melt-quenched amorphous Zr23.8W7.1O69 by ML-r2SCAN+rVV10 (remark: a learned potential made the glass) → density 5.8 g/cm³
a-Sn0.75Hf0.21Ti0.04O2 by ML-r2SCAN+rVV10 (remark: a learned potential made the glass) → density 7.1 g/cm³
Ca0.59Ti0.22Ta0.12W0.07 metallic glass by ML-DFT-r2SCAN (remark: a learned potential made the glass) → density 3.5 g/cm³
a-Si0.67Ta0.26Al0.07O2.095 by ML-r2SCAN+rVV10 (remark: a learned potential made the glass) → density 3.7 g/cm³
amorphous Sb23Se62Te15 by ML-r2SCAN+rVV10 (remark: a learned potential made the glass) → density 5.1 g/cm³
amorphous Ti87Ta8Zr5 oxide by ML-r2SCAN+rVV10 (remark: a learned potential made the glass) → density 4.4 g/cm³
amorphous Ba82Hf16Mo2 oxide by ML-r2SCAN+rVV10 (remark: a learned potential made the glass) → density 6.0 g/cm³
a-Y0.77B0.1Sr0.08Li0.05O1.41 by ML-r2SCAN+rVV10 (remark: a learned potential made the glass) → density 4.8 g/cm³
amorphous Zr45As33Al15Sn7 oxide by ML-r2SCAN+rVV10 (remark: a learned potential made the glass) → density 4.8 g/cm³
Sr–Zr metallic glass (50 at.% Sr and 50 at.% Zr) by ML-DFT-r2SCAN (remark: a learned potential made the glass) → density 4.0 g/cm³
a-In0.16Ge0.15Se0.69 by ML-r2SCAN+rVV10 (remark: a learned potential made the glass) → density 4.7 g/cm³
a-Hf0.33Ge0.15Se0.52 by ML-r2SCAN+rVV10 (remark: a learned potential made the glass) → density 8.2 g/cm³
a-B0.52Ca0.24P0.24O1.62 by ML-r2SCAN+rVV10 (remark: a learned potential made the glass) → density 2.5 g/cm³
Fe0.6Ga0.11Zr0.07P0.22 metallic glass by ML-DFT-r2SCAN (remark: a learned potential made the glass) → density 7.0 g/cm³
a-SiBOxNy (Si:B = 83:17, O:N = 44:56) by ML-r2SCAN+rVV10 (remark: a learned potential made the glass) → density 2.6 g/cm³
a-SiBaOxNy (Si:Ba = 78:22, O:N = 37:63) by ML-r2SCAN+rVV10 (remark: a learned potential made the glass) → density 3.6 g/cm³